Neural-network predictions for known or invented materials (not simulated directly)

When Cu2SnTe3(010) [Imm2] on InGaAs2(100) [P-4m2] [zincblende (110)], lattice match 4 is calculated with ML-r²SCAN+rVV10 with HSE06 band edges (remark: this method failed a lab check), the electron barrier height is 0.20 eV.

When the (0001) surface plane of NbSe (space group P6_3/mmc) is calculated with ML-r²SCAN, the work function is 4.86 eV.

When Ga4As3PSe4O12 (space group P-1) is calculated with ML-r²SCAN, the hole eff. mass is 4.9 m_e.

We ran ML-r²SCAN+rVV10 on CoGa6Ge2Te3As2 (space group P4/mmm) and found that its plasma energy is 2.70 eV.

We ran ML-r²SCAN on the (01-13) surface plane of Cd3BeMg2As3P (space group P-3m1) and found that its surface energy γ is 0.52 J/m².

When Ta4Zn3BaO14 (space group C2/m) is calculated with ML-HSE, the ΔEf is -2.63 eV/atom.

When a dilute Ni dopant in Ta (space group Im-3m) is calculated with ML-r²SCAN, the solution energy E_sol (elemental solute reference) is 0.19 eV.

When La3Si2P (space group P-1) is calculated with ML-HSE, the estimated energy gap is 0.00 eV.

When double-layer Bi2GeTe4 is calculated with ML-r²SCAN+rVV10 (remark: this method failed a lab check), the separation work is 0.315 J/m².

When the (111) surface of Co4CdSi2 (space group P42/mnm) is calculated with ML-r²SCAN, the work function is 4.35 eV.

When bilayer MnCl2 is calculated with ML-r²SCAN+rVV10 (remark: this method failed a lab check), the separation work is 0.188 J/m².

We ran ML-r²SCAN on Al3Cu12Si3Mo2W6 (space group P-42_1m) and found that its bulk modulus B is 210 GPa.

When Li_{i} in Hf3N4 (space group Pnma) is calculated with ML-r²SCAN with HSE06 band edges (remark: further charges may be stable), the (+/0) donor level above the valence band is 2.04 eV.

When the (111) surface plane of GaRh5Sb2 (space group I4/mcm) is calculated with ML-r²SCAN, the work function is 4.58 eV.

We ran ML-r²SCAN on TiLaGe2 (space group Cmcm) and found that its plasma energy is 2.36 eV.

When ZrZnRb2Se3S (space group Pm) is calculated with ML-r²SCAN+rVV10, the ΔEf is -1.45 eV/atom.